Ba6Y2CoCu2Ag8 (R-3m), (11-23) surface by ML-r2SCAN meta-GGA => WF 2.52 eV
CdNi4Tm (F-43m), (100) facet by ML-r2SCAN meta-GGA => WF 4.10 eV